Estimates, from a fitted model

For each compound: ML-estimated band gap E_g [electron volts]; ML-estimated Young's modulus [GPa]; ML-estimated thermal conductivity κ [W/(m K)]; ML-estimated volume per atom [Å³]
HgZn3K2S5 is 2.8 48.1 0.86 23.4
Tl2Ge0.4Sn0.6Se3 is 1.2 23.5 0.298 29.3
LiIn0.2Ga0.8Te2 (I-42d) is 2.0 32.5 3.00 29.7
CSe1.2S0.8 is 3.3 7.8 3.42 27.4
Eu0.96Ba0.04CO3 (Pnma) is 2.8 85 2.62 13.18
K1.25Cs0.75OsBr6 is 1.6 14.2 0.54 32.7
LiGaMo1.92W0.08O8 is 3.8 82 2.24 13.03
CdCeRbSe3 is 2.3 34.8 1.05 31.3
TeP2 is 1.2 48.1 5.6 24.8
Mg2KBBr2O3 is 6.7 37.1 2.39 21.7
BeSiP2 is 2.0 175 65 16.54
SrRb2H4Se2O2 is 3.5 25.5 1.09 19.81
AlRbHfS4 is 2.9 40.4 1.18 26.2
Na2SiNiSe4 is 1.4 34.2 1.14 23.3
Sr0.01Ba0.99Y2NiO5 is 2.3 176 2.62 13.62
MnAsSe3 is 1.6 43.9 3.41 23.8